These calculated values have been blurred a little, so none is exact.

The predicted pair binding energy (neutral pair from neutral constituents, positive if bound) for the vacancy-Ge pair (V_Ga–Ge_Ga) in wurtzite GaN, using approximate HSE06, is 2.57 eV.
Result for the GaSb/Ga₀.₁₂₅In₀.₈₇₅As heterojunction on a (001) GaSb substrate, approximate HSE06 with spin–orbit coupling level, VBO (GaSb relative to In₀.₈₇₅Ga₀.₁₂₅As): about 0.70 eV.
Estimated pair binding energy (E_F = E_v + E_g/2, positive if bound) for the H-As pair (Hᵢ–As_Ge) in rutile GeO₂ (P4₂/mnm, #136) (approximate HSE06): 0.0 eV.
The value we adopt for the approximate PBE0 E(0/-1) - E_VBM of the Mg-Al pair (Mg_B–Al_B) in h-BN (P6₃/mmc, #194) (remark: Al_B–Mg_B(0) has rearranged away from the named sites; Al_B–Mg_B(-1) is lower with its parts further apart) is about 2.18 eV.
What does approximate HSE06 give for the pair binding energy (E_F = E_v + E_g/2, positive if bound) of the Sr-Sn pair (Sr_Hf–Sn_Hf) in monoclinic HfO₂ (P2₁/c, #14)? about 0.2 eV.
Question: For the C-B pair (C_N–B_Si) in beta-Si₃N₄, what is the E(+2/+1) - E_VBM in approximate PBE0? Answer: about 0.63 eV.
If approximate HSE06 is used for P migration by the interstitial mechanism in GeO2 (P42/mnm, rutile, charge +5) (remark: r2SCAN's barrier changed by +0.40 eV from the smaller supercell to the larger, so it may not be converged in the cell's size), the resulting barrier to migration in the [0 0 1] direction is 1.7 eV.
In approximate HSE06 with spin–orbit coupling, the VBO (Si₀.₇₅Ge₀.₂₅ relative to Si₀.₉₃₇₅Sn₀.₀₆₂₅) associated with the Ge₀.₂₅Si₀.₇₅/Sn₀.₀₆₂₅Si₀.₉₃₇₅ heterojunction on a (001) Si substrate is 0.13 eV.
In the approximate HSE06 description of diffusion of Mg-site Sc via Mg vacancies in rock-salt MgO (q = -1), the 3D migration energy barrier E_m is about 2.66 eV.
